Values estimated by a neural network (not simulated directly)

When Ge<sub>0.96</sub>Ti<sub>0.04</sub>O<sub>x</sub> glass is calculated with ML-r2SCAN+rVV10 (remark: a learned potential made the glass), the Young's modulus of elasticity is 43 GPa.
We ran ML-r2SCAN+rVV10 on S<sub>0.59</sub>Sb<sub>0.19</sub>Ga<sub>0.12</sub>Se<sub>0.1</sub> glass (remark: a learned potential made the glass) and found that its Young's modulus of elasticity is 23 GPa.
We ran ML-r2SCAN+rVV10 on amorphous Ni77Hf23 oxynitride with 24% N (remark: a learned potential made the glass) and found that its Young's modulus of elasticity is 119 GPa.
We ran ML-r2SCAN+rVV10 on Hf<sub>0.4</sub>Ti<sub>0.39</sub>Y<sub>0.21</sub>O<sub>1.9</sub> glass (remark: a learned potential made the glass) and found that its Young's modulus of elasticity is 131 GPa.